Calculated results with some random noise added

alpha-Al2O3 [#167], complex of a N-for-O substitution and a Ge-for-Al substitution (N_O–Ge_Al) by approximate HSE06 hybrid DFT => transition level above valence band (+2/+1) 0.58 eV